Surrogate-model predictions

{"formula": "monoclinic HfO2", "sg": "P21/c, #14", "case": "lanthanum–barium defect pair (LaHf–BaHf)", "xc": "estimated HSE06 hybrid DFT", "remark": "shallow levels aren't counted", "E_c − ε(0/-1) [eV]": 4.76}